# Surrogate-model predictions for possibly hypothetical materials (not first-principles results)

ML-r²SCAN+D3 run on melt-quenched amorphous arsenic-selenium-sulfur (14 at.% As, 71 at.% Se and 15 at.% S) (remark: a learned potential made the glass) finished: estimated Eg excluding tail states = 1.68 eV
ML-r2SCAN run on melt-quenched amorphous Si33.1Ti1.7O56N9.1 (remark: a learned potential made the glass) finished: estimated band gap including tail states = 2.64 eV
ML-r2SCAN run on melt-quenched amorphous Si-Ta-Ti-Y-O (cation ratio Si:Ta:Ti:Y = 40:39:12:9) (remark: a learned potential made the glass) finished: estimated band gap including tail states = 3.47 eV
ML-r²SCAN+D3 run on melt-quenched amorphous silicon-arsenic-tellurium-sulfur (56 at.% Si, 8 at.% As, 7 at.% Te and 29 at.% S) (remark: a learned potential made the glass) finished: estimated Eg excluding tail states = 1.71 eV
ML-r2SCAN run on melt-quenched amorphous Si31.8Y6.5O38.2N23.4 (remark: a learned potential made the glass) finished: estimated band gap including tail states = 3.54 eV
ML-HSE06 run on amorphous As66La34 oxide (remark: a learned potential made the glass) finished: estimated band gap including tail states = 4.83 eV
ML-r²SCAN+D3 run on amorphous Ge12Sb7Te65Se16 (remark: a learned potential made the glass) finished: estimated Eg excluding tail states = 1.01 eV
ML-r²SCAN+D3 run on amorphous Si18Se8S74 (remark: a learned potential made the glass) finished: estimated Eg excluding tail states = 2.55 eV
ML-r2SCAN run on melt-quenched amorphous Si35.3Ta1.9O37.7N25.1 (remark: a learned potential made the glass) finished: estimated band gap including tail states = 2.64 eV
ML-r2SCAN run on amorphous Se53La47 oxide (remark: a learned potential made the glass) finished: estimated band gap including tail states = 3.43 eV
ML-r2SCAN run on melt-quenched amorphous Mg41.7Sc9.8O33N15.5 (remark: a learned potential made the glass) finished: estimated band gap including tail states = 2.28 eV
ML-HSE06 run on melt-quenched amorphous Ti21.2Al10.2Si5.1O54.6N8.9 (remark: a learned potential made the glass) finished: estimated band gap including tail states = 3.33 eV
ML-HSE06 run on amorphous Sr45Ge38Sc17 oxide (remark: a learned potential made the glass) finished: estimated band gap including tail states = 4.80 eV
ML-r2SCAN run on melt-quenched amorphous Si32.4Y3Sr2.3O43.6N18.7 (remark: a learned potential made the glass) finished: estimated band gap including tail states = 3.58 eV
ML-HSE06 run on melt-quenched amorphous Si23.2Al14.8O49N13 (remark: a learned potential made the glass) finished: estimated band gap including tail states = 4.76 eV
ML-HSE06 run on melt-quenched amorphous germanium-arsenic-selenium (24 at.% Ge, 13 at.% As and 63 at.% Se) (remark: a learned potential made the glass) finished: estimated Eg excluding tail states = 2.26 eV
ML-r2SCAN run on melt-quenched amorphous La21.8Si17.9O44N16.3 (remark: a learned potential made the glass) finished: estimated band gap including tail states = 3.21 eV
ML-HSE06 run on amorphous Si46Mg25Sc15Ti14 oxynitride with 11% N (remark: a learned potential made the glass) finished: estimated band gap including tail states = 3.92 eV
ML-r²SCAN+D3 run on amorphous Ge27As8Se23Te42 (remark: a learned potential made the glass) finished: estimated Eg excluding tail states = 1.11 eV
ML-r²SCAN+D3 run on melt-quenched amorphous arsenic-tellurium-sulfur (8 at.% As, 86 at.% Te and 6 at.% S) (remark: a learned potential made the glass) finished: estimated Eg excluding tail states = 0.88 eV
ML-r2SCAN run on amorphous Si54Sc46 oxide (remark: a learned potential made the glass) finished: estimated band gap including tail states = 4.30 eV
ML-HSE06 run on amorphous Ta40Si36Al24 oxide (remark: a learned potential made the glass) finished: estimated band gap including tail states = 4.88 eV
ML-HSE06 run on melt-quenched amorphous gallium-arsenic-tellurium-sulfur (36 at.% Ga, 19 at.% As, 36 at.% Te and 9 at.% S) (remark: a learned potential made the glass) finished: estimated Eg excluding tail states = 1.83 eV
ML-r²SCAN+D3 run on amorphous Si12Ge7Te75S6 (remark: a learned potential made the glass) finished: estimated Eg excluding tail states = 1.07 eV
ML-HSE06 run on melt-quenched amorphous Si-Al-Sc-O (cation ratio Si:Al:Sc = 66:19:15) (remark: a learned potential made the glass) finished: estimated band gap including tail states = 5.71 eV
ML-r2SCAN run on melt-quenched amorphous Al-Si-Y-O (cation ratio Al:Si:Y = 64:19:17) (remark: a learned potential made the glass) finished: estimated band gap including tail states = 4.38 eV
ML-r2SCAN run on amorphous Si46Y32Ta22 oxynitride with 8% N (remark: a learned potential made the glass) finished: estimated band gap including tail states = 3.58 eV
ML-r2SCAN run on melt-quenched amorphous Al-doped SiO2 (15 cation % Al) (remark: a learned potential made the glass) finished: estimated band gap including tail states = 5.07 eV
ML-HSE06 run on melt-quenched amorphous Si17La11.1Ta8.8O44.2N18.9 (remark: a learned potential made the glass) finished: estimated band gap including tail states = 3.89 eV
ML-HSE06 run on melt-quenched amorphous Si-La-Ti-Sr-O (cation ratio Si:La:Ti:Sr = 48:36:8:8) (remark: a learned potential made the glass) finished: estimated band gap including tail states = 5.06 eV
ML-HSE06 run on melt-quenched amorphous gallium-selenium-sulfur (8 at.% Ga, 77 at.% Se and 15 at.% S) (remark: a learned potential made the glass) finished: estimated Eg excluding tail states = 2.03 eV
ML-HSE06 run on melt-quenched amorphous Al-doped SiO2 (16 cation % Al) (remark: a learned potential made the glass) finished: estimated band gap including tail states = 6.16 eV